Estimates, from a fitted model

For each compound: ML-estimated band gap E_g [eV]; ML-estimated Young's modulus E [gigapascals]
CoSnAs4O13 2.93 93
RbIBr2 2.31 12.3
TiCo0.15Ni0.85O3 2.37 221
OsRh2O2F14 1.41 23.9
K0.992Lu1.096Gd0.027Bi0.003S2 3.82 78
TeS 1.38 32.5
RbHg2BBr2O3 [R32] 3.80 23.7
MnO0.83F0.17 4.18 126
Rb0.04Ag0.96InO2 2.50 90
Cd0.97Hg0.03Se 1.57 42.7
Te0.97S0.03 0.40 40.9
Rb2SnI0.6Br5.4 2.23 15.9
Ho0.8Y0.2HO2 5.61 136
Ge(SO3)2 5.79 44.8
ZrS1.98O0.02 1.83 63
Cd0.03Hg0.97TeI 1.80 23.8
NaHSe (sodium hydroselenide) [P2_1/m] 3.59 21.6
Pb0.94Sr0.06S 0.63 73
Al2GeTe [I-42d] 1.65 73
Cd3S2Br2 [C2/m] 2.77 37.3
RbCoTe2 0.65 44.0
Eu0.95Gd0.05AgP4O12 3.24 79
MnClO 2.06 49.8
Al0.95Ga0.05AgP2O7 5.22 127
Si0.05Ge0.95 0.77 117
NaSr2InCl2O3 4.19 74
Sn0.8Ge0.2S2 2.69 32.3
Na2Cd(SiSe3)2 2.69 30.2
SrGa2Se4 (strontium selenogallate) 2.93 52
Co2HgS4 0.83 103
RbBi3F10 [P6_3] 4.44 54
Dy3Al0.5SnS6.78Se0.22 2.15 79